# Values estimated by a neural network for known or invented materials

Task: estimate the ML-r²SCAN+rVV10 result for Ba₁₀Ta₆O₂₅(101̄1) surface in #174.
Answer: surface energy 1.09 J/m2